All results below come from a machine-learned surrogate that estimates what the named method would give; none is a calculation or measurement. Some random noise has been added.

In this work, the pairing energy for neutral pair from neutral constituents (positive means attraction) for the (As_{S} + H_{S}) complex in 2H-tungsten disulfide (#194) at the ML-estimated HSE06 level is 0.66 eV.
In ML-estimated HSE06, the binding energy (positive if they attract) (between neutral defects) associated with the Ta<sub>i</sub>–Cl<sub>O</sub> complex in rutile TiO<sub>2</sub> (P4<sub>2</sub>/mnm, No. 136) is about -0.8 eV.
In this work, the association energy (neutral defects, positive = bound) for the F_As-Zn_i associate in cubic GaAs at the ML-estimated HSE06 level is 2.25 eV.
The ML-estimated HSE06 number for the pairing energy for neutral defects (energy released on pairing) of Cr on In's site next to Si on O's site in bixbyite In2O3 (Ia-3) is about 1.46 eV.
Evaluating the binding energy (positive if they attract) (between neutral defects) for a defect pair of a Mn interstitial defect and Hf-site Ge (Mn_i–Ge_Hf) in ordered Hf0.5Zr0.5O2 (Pc, monoclinic, ordered alloy) with ML-estimated HSE06 gives 1.97 eV.
The ML-estimated HSE06 binding energy (positive if they attract) (between neutral defects) for Cd on B's site next to interstitial Al in BN (F-43m) is 5.23 eV.
We consider a substitutional sulfur impurity at the phosphorus site paired with a substitutional bromine impurity at the phosphorus site (SP–BrP) in zinc-blende GaP (F4̄3m, #216), for which the ML-estimated HSE06 binding energy (positive if they attract) (between neutral defects) is about 0.4 eV.
ML-estimated HSE06 complex binding energy for neutral defects (positive means attraction) for the phosphorus-carbon pair (P_O–C_i) in α-SnO (P4/nmm): 1.1 eV.
The pairing energy (isolated defects minus complex) for neutral pair from neutral constituents for a pair made of a substitutional boron impurity at the indium site and a substitutional calcium impurity at the gallium site in indium gallium zinc oxide InGaZnO4 (P2/m, monoclinic, an ordered alloy), according to ML-estimated HSE06, is about 0.9 eV.
Turning to H on N's site next to interstitial Al in wurtzite AlN (P63mc), the ML-estimated HSE06 binding energy (positive if they attract) (between neutral defects) amounts to about 1.4 eV.
